These calculated values have been blurred a little, so none is exact

Compound, Case, Method, Result
monoclinic HfO2, vacancy on the O sublattice paired with Ti substituting for Hf at nearest-neighbour distance, approximate HSE06, fixed-charge binding energy (q = +1) 1.52 eV
4H-SiC, fluorine substituting for carbon next to a P_C substitution, approximate HSE06, binding energy when E_F lies at the conduction band's bottom 1.51 eV